| Formula | Symmetry | Case | Method | Remark | VBM depth below vacuum [eV] |
|---|---|---|---|---|---|
| MgBe2H6(010) surface | C2/c | - | ML-r2SCAN+rVV10 | - | 7.05 |
| Rb4Au2BiSb(103) surface | P4/mmm | - | ML-r2SCAN+rVV10 | - | 2.38 |
| AlAsO4 | I-4 | (110) surface | ML-r2SCAN meta-GGA | - | 8.90 |
| strontium chlorapatite (Sr5(PO4)3Cl) | - | (10-12) surface | ML-r2SCAN meta-GGA | - | 5.25 |
| CdGeO3(010) surface | C2/c | - | ML-r2SCAN meta-GGA | - | 6.99 |
| C4H6CaN6O8P2(111) surface | P2_1/c | - | ML-r2SCAN meta-GGA | - | 7.00 |
| Cs2FeO4(111) surface | Pnma | - | ML-r2SCAN meta-GGA | - | 4.17 |
| KBiP2Se6(001) surface | P2_1 | - | ML-r2SCAN meta-GGA | - | 5.21 |
| Cs2HgSe2(010) surface | Ibam | - | ML-r2SCAN+rVV10 | - | 3.61 |
| Sn6O11 | P-1 | (103) surface | ML-r2SCAN+U+rVV10 | - | 6.41 |
| In4Si3Ag6Hg3S18 | Pc | (010) surface | ML-r2SCAN+rVV10 | - | 6.05 |
| Lu2Bi2PtSe2S4 | Cm | (010) surface | ML-r2SCAN+D4 | - | 5.03 |
| ScInTe3(100) surface | Pnma | - | ML-r2SCAN+rVV10 | - | 5.45 |
| Ga4SnAs2Se(101) surface | I-42m | - | ML-r2SCAN+rVV10 | - | 5.01 |
| BaBeCuBr3Cl3(010) surface | Cmce | - | ML-r2SCAN+U+rVV10 | - | 7.19 |
| TlVHfO6(001) surface | P-1 | - | ML-DFT (PBEsol) | - | 7.39 |
| BeAlF5 | C2/c | (301) surface | ML-r2SCAN meta-GGA | - | 9.87 |
| VSb3O7(110) surface | P-1 | - | ML-r2SCAN meta-GGA | - | 5.95 |
| Cs2Nd2Se3S | R-3m | (01-15) surface | ML-r2SCAN+rVV10 | 4f levels left out | 4.50 |
| Ba3La2Sb4(101) surface | P2_12_12_1 | - | ML-r2SCAN+rVV10 | - | 3.29 |
| ZnTiN2(110) surface | I-42d | - | ML-r2SCAN meta-GGA | - | 4.65 |
| HfGe11N16(010) surface | Pm | - | ML-r2SCAN meta-GGA | - | 5.39 |
| YBiO3 | Ibca | (012) surface | ML-r2SCAN meta-GGA | - | 4.74 |
| Rb2MgZn2Si2Cl10 | C2/c | (111) surface | ML-r2SCAN meta-GGA | - | 5.35 |